formula  symmetry  theory  result
hexagonal LaTh$_{3}$C$_{4}$  P$\bar{6}$2m  ML-r2SCAN, from the Fermi surface  average plasma frequency 2.60 eV
Pd2RhS4  Imma  ML-r2SCAN+rVV10, from the Fermi surface  average plasma frequency 2.68 eV
Ta3Mn4NbCo4Ru4  Immm  ML-DFT-r2SCAN  plasma energy 2.67 eV
orthorhombic Ba$_{2}$CaSiPt$_{2}$Au$_{4}$  Immm  ML-DFT-r2SCAN  plasma energy 3.59 eV
Ca2MgRh2In3  Cm  ML-DFT-r2SCAN  plasma energy 4.16 eV
cubic Ta$_{4}$Cu$_{3}$Sb$_{2}$S$_{18}$  Ia$\bar{3}$  ML-r2SCAN+rVV10  plasma energy 1.05 eV
Al6Cr15As3Rh20  Cmm2  ML-DFT-r2SCAN  plasma energy 1.83 eV
tetragonal Cr$_{2}$Si  I4/mcm  ML-DFT-r2SCAN  plasma energy 2.43 eV